* crystalline NiVC2 on amorphous HfO2: ML-r²SCAN (remark: a learned potential made the glass) rigid work of separation 1.46 J/m2
* a-ZrO2 with a Bi metal gate: ML-r²SCAN (remark: a learned potential made the glass) rigid work of separation 0.17 J/m2
* a-HfSiO4 with a largely disordered La3Cu metal gate: ML-r²SCAN (remark: a learned potential made the glass) rigid work of separation 3.21 J/m2
* a-HfO2 with a crystalline Ti3Ag metal gate, with 7 interfacial O atoms per nm²: ML-r²SCAN (remark: a learned potential made the glass) rigid work of separation 3.58 J/m2
* Ru3Cu on amorphous ZrO2: ML-r²SCAN (remark: a learned potential made the glass) rigid work of separation 1.86 J/m2
* a-ZrO2 with a Zn3Sb metal gate: ML-r²SCAN (remark: a learned potential made the glass) rigid work of separation 0.79 J/m2
* a-SiO2 with a Mo3V metal gate: ML-r²SCAN (remark: a learned potential made the glass) rigid work of separation 1.89 J/m2
* a-HfO2 with a crystalline V3TaN4 metal gate: ML-r²SCAN (remark: a learned potential made the glass) rigid work of separation 1.95 J/m2